# Learned estimates of DFT results for possibly hypothetical materials (not first-principles results)

[ML-r2SCAN+rVV10] a-(In2O3)0.35(WO3)0.364(ZnO)0.238(Ga2O3)0.049 (remark: a learned potential made the glass): density = 6.65 g/cm³
[ML-r2SCAN+U] Li2NiS2 (P-3m1, no. 164), neutral S vacancy, S-rich: defect formation enthalpy ΔHf = 3.34 eV
[ML-r2SCAN with HSE06 band edges] HfB2 on GaN(0001) (remark: this method failed a lab check): n-type barrier height = 1.59 eV
[ML-r2SCAN+rVV10] SiSe3 (Cmce, no. 64): compression modulus = 16.5 GPa
[an ML model of the study of adsorption in HSE06 (starting from r2SCAN's structures)] Pd4AlSi3 (C2/m, no. 12), (310) surface plane: hydrogen adsorption energy calculated with the HSE06 hybrid functional = -0.47 eV
[ML-r2SCAN+rVV10] two-layer TiNbS4 (remark: this method failed a lab check): work of separation W_sep = 0.349 J/m2
[ML-r²SCAN] Sn3Ge4Si (P-3m1): electrical resistivity at 300 K = 43.2 uOhm cm
[ML-r2SCAN+rVV10] Na2LiSb (Cmcm, no. 63), temperature: 300: mean κ_lat at 300 K with no phonon–isotope scattering (r2SCAN phonon BTE) = 1.68 W/m-K
[ML-r2SCAN+rVV10] Pnma K2SO4(001) on R-3m CuGaO2(01-12) (remark: this method failed a lab check): W_sep = 0.52 J/m2
[ML-r²SCAN] Rh(Ni) alloy at 550 K: Gibbs energy of GB segregation = -0.20 eV
[ML-r2SCAN with HSE06's shift] a-(ZrO2)0.519(Al2O3)0.244(Ta2O5)0.237 (remark: a learned potential made the glass; this method failed a lab check): predicted optical band gap (Tauc) = 4.94 eV
[ML-r2SCAN+U] WO(PO4) (Ibam, no. 72): ΔHf = -2.30 eV atom⁻¹
[ML-r2SCAN+rVV10] LaPd (Pm-3m, no. 221), (221) surface plane: vacuum work function = 2.79 eV
[ML-r2SCAN+U] Rb2CaNiB2O6 (P-3m1, no. 164), (01-11) surface plane: γ_surf = 0.52 J/m2
[ML-r²SCAN] BiHf9TeP8 (P4/mmm), neutral Te vacancy, Te-rich: defect formation enthalpy ΔHf = 1.46 eV
[ML-r2SCAN+rVV10] NaGaTe2 (I4/mcm, no. 140): mean κ_lat at 300 K with no phonon–isotope scattering (r2SCAN phonon BTE) = 1.09 W/m-K
[ML-r2SCAN+rVV10] Pm-3m TmMg(100) on Amm2 BaTiO3(100) (remark: this method failed a lab check): W_sep = 3.58 J/m2
[ML-r²SCAN] Nd2In3Au (Fmmm): G-modulus = 37.5 GPa
[ML-r²SCAN] Y8Hf6TiTe3N (P4mm, no. 99): G-modulus = 46.8 GPa
[an ML model of the study of a defect (r2SCAN+rVV10, against HSE06's band edges, with one trapped carrier's self-interaction removed)] MgBe4TeSe4 (P2_1, no. 4), Se-site N (remark: further charges may be stable): defect formation energy (DFE) with EF at the center of the band gap, under defect-favoring growth conditions = 0.95 eV
[ML-r2SCAN+rVV10] 1L BiOI/CoSi2(110): unrelaxed work of separation W_sep = 0.32 J/m2
[ML-r²SCAN] Mg7Sc2In6 (Amm2, no. 38): electrical resistivity at 300 K = 22.7 uOhm cm
[an ML model of a learned potential] a-Si0.5La0.31Y0.19O1.597N0.102: density = 4.36 g/cm³
[ML-r2SCAN+rVV10] (SF3)(BF4) (Pnma), (001) surface: γ_surf = 0.12 J/m2